Surrogate-model predictions (not calculations)

With ML-DFT (r2SCAN), we obtain for amorphous SiO2/HfO2 with a mixed-oxide dipole layer (50% Bi, 50% Tm) (remark: a learned potential made the glass; this method failed a lab check; the HfO2 is largely crystalline) a shift in threshold voltage of -0.520 V.